These calculated values have been blurred a little, so none is exact

approximate HSE06 predicts that the Al(Si)-V(Si) complex in 3C-SiC [F-43m] (remark: Al_Si–v_Si(+1) can rearrange into a lower defect; Al_Si–v_Si can rearrange into a lower defect; Al_Si(0) may not be converged; v_Si(+1) can rearrange into a lower defect; v_Si can rearrange into a lower defect) has a binding energy (positive if they attract) (Fermi level at the valence band's top) of 0.42 eV.

approximate HSE06 predicts that the F(O)-Nb(Zr) complex in monoclinic ZrO₂ [P2₁/c] has a binding energy (positive if they attract) (F_O(+1) + Nb_Zr(0) → F_O–Nb_Zr(+1)) of -0.01 eV.

approximate HSE06 predicts that the Ge(Si)-Ge(Si) complex in alpha-quartz SiO₂ has a binding energy (positive if they attract) (between neutral defects) of 0.16 eV.

approximate HSE06 predicts that Al on Hf's site next to Sn on Hf's site in monoclinic HfO2 [P21/c] has a binding energy (positive if they attract) (between neutral defects) of 0.14 eV.

approximate HSE06 gives the Te(As)-Te(As) complex in zinc-blende GaAs [F-43m] a binding energy (positive if they attract) (Te_As(+1) + Te_As(+1) → Te_As–Te_As(+2)) of -0.33 eV.

approximate HSE06 gives the Sn(In)-Hᵢ complex in cubic In₂O₃ a binding energy (positive if they attract) (Fermi level at the host's own trapped hole's level) of -0.35 eV.

approximate HSE06 gives the Mg(Ti)-Na(Sr) complex in tetragonal SrTiO₃ (remark: sensitive to the host's soft mode; the perfect host can distort, which the reference lacks; the host may rearrange around Mg_Ti–Na_Sr(-1); the host may rearrange around Mg_Ti(0)) a binding energy (positive if they attract) (Mg_Ti(0) + Na_Sr(-1) → Mg_Ti–Na_Sr(-1)) of 0.08 eV.

approximate HSE06 predicts that the Nb(Mo)-V(S) complex in 2H-MoS₂ [P6₃/mmc] has a binding energy (positive if they attract) (Nb_Mo(-1) + v_S(-1) → Nb_Mo–v_S(-2)) of -0.5 eV.

approximate HSE06 predicts that the P(N)-Beᵢ complex in α-GaN (remark: the host may rearrange around P_N–Be_i(0)) has a binding energy (positive if they attract) (between neutral defects) of 0.38 eV.

approximate HSE06 predicts that Ga on Ge's site next to Si on Ge's site in diamond-cubic Ge [Fd-3m] has a binding energy (positive if they attract) (between neutral defects) of -0.01 eV.

approximate HSE06 gives the Cl(Te)-Hᵢ complex in ZnTe [F-43m] a binding energy (positive if they attract) (Cl_Te(+1) + H_i(-1) → Cl_Te–H_i(0)) of 1.01 eV.

approximate HSE06 gives the Ti(Si)-V(N) complex in beta-Si₃N₄ a binding energy (positive if they attract) (between neutral defects) of 1.91 eV.

approximate HSE06 predicts that the Sn(Zn)-V(Zn) complex in wurtzite ZnO has a binding energy (positive if they attract) (Fermi level at mid-gap) of 1.85 eV.

approximate HSE06 gives the Fe(Ga)-Si(Ga) complex in beta-Ga₂O₃ a binding energy (positive if they attract) (between neutral defects) of 0.98 eV.

approximate HSE06 gives Si on La's site next to Sr on La's site in hexagonal La2O3 [P-3m1] (remark: the host may rearrange around Si_La–Sr_La(+2); the host may rearrange around Sr_La(+1)) a binding energy (positive if they attract) (Fermi level at the host's own trapped hole's level) of 0.95 eV.

approximate HSE06 gives the Be(In)-S(P) complex in zinc-blende InP [F-43m] a binding energy (positive if they attract) (between neutral defects) of 1.79 eV.

approximate HSE06 gives Al on Mg's site next to Al on Mg's site in MgO [Fm-3m] a binding energy (positive if they attract) (Al_Mg(+1) + Al_Mg(+1) → Al_Mg–Al_Mg(+2)) of -0.31 eV.

approximate HSE06 gives Si on Al's site next to interstitial H in rhombohedral LaAlO3 [R-3c] (remark: Si_Al–H_i(+2) is lower with its parts further apart) a binding energy (positive if they attract) (Fermi level at the valence band's top) of -0.48 eV.

approximate HSE06 gives the Cl(S)-V(Zn) complex in zinc-blende ZnS [F-43m] a binding energy (positive if they attract) (Fermi level at mid-gap) of 1.49 eV.

approximate HSE06 predicts that the Si(Al)-Hᵢ complex in zinc-blende AlAs [F-43m] has a binding energy (positive if they attract) (Si_Al(+1) + H_i(-1) → Si_Al–H_i(0)) of 0.27 eV.

approximate HSE06 predicts that the Li(Al)-Si(Al) complex in wurtzite AlN has a binding energy (positive if they attract) (Fermi level at the conduction band's bottom) of 1.19 eV.

approximate HSE06 predicts that the In(Sn)-V(O) complex in tetragonal SnO has a binding energy (positive if they attract) (Fermi level at mid-gap) of 0.6 eV.

approximate HSE06 gives the F(O)-Ti(Al) complex in α-Al₂O₃ [R-3c] a binding energy (positive if they attract) (Fermi level at the valence band's top) of -0.65 eV.

approximate HSE06 gives the V(O)-V(O) complex in rutile TiO₂ (remark: sensitive to the host's soft mode; v_O–v_O(+4) may not be converged) a binding energy (positive if they attract) (v_O(+2) + v_O(+2) → v_O–v_O(+4)) of 0.2 eV.

approximate HSE06 predicts that the As(Si)-Ga(Si) complex in zinc-blende SiGe [F-43m] (alloy in an ordered configuration) (remark: As_Si–Ga_Si(0) can rearrange into a lower defect) has a binding energy (positive if they attract) (As_Si(+1) + Ga_Si(-1) → As_Si–Ga_Si(0)) of 0.52 eV.

approximate HSE06 predicts that Hf on Y's site next to a vacancy of O in cubic Y2O3 [Ia-3] has a binding energy (positive if they attract) (between neutral defects) of -0.04 eV.

approximate HSE06 predicts that the Ge(C)-Ge(C) complex in diamond (C) has a binding energy (positive if they attract) (between neutral defects) of -3.35 eV.

approximate HSE06 predicts that the Ga(Zn)-Si(Ga) complex in InGaZnO₄ [P2/m] (alloy in an ordered configuration) has a binding energy (positive if they attract) (Fermi level at the conduction band's bottom) of -0.63 eV.

approximate HSE06 predicts that the C(Si)-P(Si) complex in diamond cubic Si has a binding energy (positive if they attract) (C_Si(0) + P_Si(+1) + 2 e⁻ → C_Si–P_Si(-1)) of 0.34 eV.

approximate HSE06 predicts that the N(O)-N(O) complex in cubic Sc₂O₃ (remark: the host may rearrange around N_O–N_O(+4)) has a binding energy (positive if they attract) (N_O(+2) + N_O(+2) → N_O–N_O(+4)) of 2.5 eV.

approximate HSE06 gives the Ga(Sn)-In(Sn) complex in rutile SnO₂ [P4₂/mnm] a binding energy (positive if they attract) (Fermi level at the conduction band's bottom) of -0.02 eV.

approximate HSE06 predicts that the La(Zr)-Hᵢ complex in HfZrO₄ [Pc] (alloy in an ordered configuration) has a binding energy (positive if they attract) (La_Zr(-1) + H_i(+1) → La_Zr–H_i(0)) of 0 eV.